At the ML-r2SCAN level, intermetallic Ca2Sn7Al in P3m1 shows a Fermi velocity v_F (rms) of 6.92 ×10⁵ m/s.
At the ML-r2SCAN level, Ti2Se3Sn in P4/mmm shows a Fermi velocity v_F (rms) of 3.70 ×10⁵ m/s.